Surrogate-model predictions

ML-r²SCAN+rVV10 predicts that tetragonal Sn(110) deposited on cubic VTc(110) has an ideal work of separation (W_sep) of 3.2 J m-2.
ML-r²SCAN+rVV10 predicts that Pt(111) bonded to ScN(001) (remark: this method failed its lab check) has a separation work of 2.18 J m-2.
ML-r²SCAN+rVV10 gives tetragonal HfH2(101) deposited on tetragonal Y2BiO2(101) an ideal work of separation (W_sep) of 1.27 J m-2.
ML-r²SCAN+rVV10 predicts that cubic Na(100) deposited on tetragonal BiOI(001) (remark: this method failed a lab check: work of separation) has an ideal work of separation (W_sep) of 0.62 J m-2.